Estimated by a model fitted to DFT

Within ML-estimated DFT-HSE06, Ag on Ca's site next to Be on Ca's site in CaF2 (space group Fm-3m) (remark: shallow levels aren't counted) is found to have a transition level above valence band (-1/-2) of 8.86 eV.